Machine-learning estimates, not calculations

According to estimated HSE06, an extra Cu atom between lattice sites and interstitial Li on neighbouring sites in alpha-quartz SiO2 has a fixed-charge binding energy (q = 0) of 1.95 eV.

According to surrogate HSE06, a complex of Fe occupying one In site and F at an interstitial site at nearest-neighbour separation in bixbyite In2O3 has a neutral complex dissociation energy of 0.29 eV.

At the ML-predicted HSE06 level, the As_O-In_Hf pair in monoclinic HfO2 shows a pair binding energy for a Fermi level at the host's own trapped hole's level of 1.38 eV.

According to ML-estimated HSE06, the Hf_Ga-Mn_Ga pair in wurtzite GaN (space group P63mc) has a charge-conserving binding energy for Hf_Ga(+1) + Mn_Ga(+1) → Hf_Ga–Mn_Ga(+2) of -0.23 eV.

At the ML-predicted HSE06 level, an extra Li atom between lattice sites and substitutional S on the C site on neighbouring sites in C (space group Fd-3m) shows a neutral complex dissociation energy of 2.78 eV.

According to ML-predicted HSE06, the V_Si-Co_i complex in 4H-SiC (space group P63mc) has a binding energy for all-neutral constituents of 4.65 eV.

At the ML-predicted HSE06 level, Cd at an Al site paired with a Co_i interstitial in α-Al2O3 (space group R-3c) shows a binding energy associated with Cd_Al(0) + Co_i(+3) → Cd_Al–Co_i(+3) of 0.55 eV.

According to estimated HSE06, the Li_B-W_B pair in hexagonal BN has a complex binding energy for total charge +2 of 2.85 eV.

According to ML-estimated HSE06, the Ag_Si-Al_Si pair in c-Si has a E_B (neutral) of 1.37 eV.

According to estimated HSE06, C occupying one O site next to an empty O lattice site in rock-salt MgO (remark: shallow levels aren't counted) has a E(+4/+2) − E_VBM of 1.58 eV.

At the estimated HSE06 level, the first-neighbour pair formed by Ga on the Hf sublattice and the Sc-on-Hf substitution in HfZrO4 (space group Pc) (an ordered alloy) (remark: shallow levels aren't counted) shows a transition level for 0/-2 relative to the VBM of 1.24 eV.

At the estimated HSE06 level, vacancy-mediated Cd diffusion in YOF (space group R-3m) (rhombohedral, on Y's site, paired with a vacancy of Y, charge -4) shows an energy barrier for diffusion (excluding formation) of 2.79 eV.

According to surrogate HSE06, an oxygen interstitial beside carbon substituting for oxygen in β-Ga2O3 (space group C2/m) (remark: shallow levels aren't counted) has a 0/-2 charge-state transition energy above the VBM of 3.79 eV.

According to ML-estimated HSE06, a single Ga atom replacing Ge paired with Zn on the Ge sublattice at nearest-neighbour distance in diamond-cubic Ge (space group Fd-3m) (remark: shallow levels aren't counted) has a transition level above valence band (-1/-2) of 0.27 eV.

At the surrogate HSE06 level, the nearest-neighbour pair of the Sr-on-Sn substitution and a vacancy on the O sublattice in tetragonal rutile SnO2 shows a binding energy (positive if they attract) (Sr_Sn(0) + v_O(+2) → Sr_Sn–v_O(+2)) of 1.25 eV.

According to ML-predicted HSE06, a complex of a Ca_In substitution and a P_i interstitial in zinc-blende InP has a binding energy (positive if they attract) (Fermi level at the conduction band's bottom) of 0.24 eV.